Machine-learning estimates, not calculations

tetragonal CrO₂(100) covered by A15 Cr₃Si(100); ML-predicted r²SCAN+rVV10; work of separation: 2.93 J/m²
I4/mmm La2BiO2(103) on R-3m SmSI(0001); ML-predicted r²SCAN+rVV10 (remark: this method failed a lab check: work of separation); work of separation: 0.53 J/m²
Fm-3m Co2MnSi(111) on Pm-3m Ni3Si(110); ML-predicted r²SCAN+rVV10; work of separation: 5 J/m²
cubic CoAl(111) covered by 3C-Ag(111); ML-predicted r²SCAN+rVV10; work of separation: 2.7 J/m²
D8m W₅Si₃(100) covered by Chevrel-phase Mo₃Te₄(101̄1); ML-predicted r²SCAN+rVV10; work of separation: 1.54 J/m²
orthorhombic perovskite YScO₃(100) covered by rhombohedral AgScO₂(011̄2); ML-predicted r²SCAN+rVV10; work of separation: 1.44 J/m²
tetragonal LaOCl(001) covered by monoclinic As₂Te₃(100); ML-predicted r²SCAN+rVV10; work of separation: 0.21 J/m²
hexagonal CaAgAs(0001) covered by zircon-type CaCrO₄(100); ML-predicted r²SCAN+rVV10; work of separation: 1.05 J/m²
tetragonal CuAlSe₂(110) covered by cubic AgBr(100); ML-predicted r²SCAN+rVV10; work of separation: 0.57 J/m²
CrB-type NiB(110) covered by delafossite PtCoO₂(0001); ML-predicted r²SCAN+rVV10; work of separation: 4.76 J/m²
cubic CdSe(110) covered by tetragonal Ta₅Ge₃(110); ML-predicted r²SCAN+rVV10 (remark: this method failed a lab check: work of separation); work of separation: 1.97 J/m²
Im-3m W(111) on C2/c CaGa4O7(20-1); ML-predicted r²SCAN+rVV10 (remark: this method failed a lab check: work of separation); work of separation: 2.78 J/m²
trigonal Ge₂As₂Te₅(0001) covered by hexagonal SrAg₅(101̄0); ML-predicted r²SCAN+rVV10 (remark: this method failed a lab check: work of separation); work of separation: 1.18 J/m²
orthorhombic SiSe₂(010) covered by tetragonal Sr₂TiO₄(001); ML-predicted r²SCAN+rVV10; work of separation: 0.26 J/m²
I4/mcm Mo5Si3(110) on Pnma NdScO3(001); ML-predicted r²SCAN+rVV10 (remark: this method failed a lab check: work of separation); work of separation: 1.88 J/m²
Pnma Cr3C(001) on I41/a HfGeO4(001); ML-predicted r²SCAN+rVV10 (remark: this method failed a lab check: work of separation); work of separation: 2.75 J/m²
tetragonal MnPd(101) covered by orthorhombic NbB(001); ML-predicted r²SCAN+rVV10; work of separation: 3.69 J/m²
hexagonal MoSe₂(0001) covered by rhombohedral Sb₂Te₃(0001); ML-predicted r²SCAN+rVV10; work of separation: 0.27 J/m²
SiC(111)B (F4̄3m) covered by hexagonal K₃Sb(0001); ML-predicted r²SCAN+rVV10; work of separation: 1.79 J/m²
fcc Cu(111) covered by body-centered cubic Li(100); ML-predicted r²SCAN+rVV10; work of separation: 1.95 J/m²
R-3m CdCN2(01-12) on P4/nmm CaHCl(001); ML-predicted r²SCAN+rVV10; work of separation: 0.29 J/m²
cubic OsSi(100) covered by tetragonal HfH₂(112); ML-predicted r²SCAN+rVV10 (remark: this method failed a lab check: work of separation); work of separation: 3.7 J/m²
orthorhombic GdAlO₃(001) covered by tetragonal CrO₂(100); ML-predicted r²SCAN+rVV10 (remark: this method failed a lab check: work of separation); work of separation: 2.52 J/m²
orthorhombic CaBr₂(110) covered by NaCl-type HgPo(110); ML-predicted r²SCAN+rVV10 (remark: this method failed a lab check: work of separation); work of separation: 0.38 J/m²
cubic ScPtSb(100) covered by orthorhombic RuAs₂(101); ML-predicted r²SCAN+rVV10; work of separation: 2.22 J/m²
wurtzite-derived Zn₂PN₃(100) covered by tetragonal MgF₂(100); ML-predicted r²SCAN+rVV10; work of separation: 0.37 J/m²
cubic AlP(110) covered by full-Heusler Co₂FeAl(110); ML-predicted r²SCAN+rVV10 (remark: this method failed a lab check: work of separation); work of separation: 2.38 J/m²
tetragonal HgCdTe₂(001) [zincblende (100)] covered by rhombohedral PtTe(0001); ML-predicted r²SCAN+rVV10 (remark: this method failed a lab check: work of separation); work of separation: 0.34 J/m²
ζ-Fe2N-type W₂C(010) covered by CsCl-type TiTc(100); ML-predicted r²SCAN+rVV10; work of separation: 5.52 J/m²
monoclinic XeF₄(102̄) covered by hexagonal PtSn(101̄0); ML-predicted r²SCAN+rVV10 (remark: this method failed a lab check: work of separation); work of separation: 3.56 J/m²
cubic La(100) covered by hexagonal Re(0001); ML-predicted r²SCAN+rVV10; work of separation: 3.12 J/m²
orthorhombic IrSi(011) covered by hexagonal Tc(0001); ML-predicted r²SCAN+rVV10; work of separation: 3.91 J/m²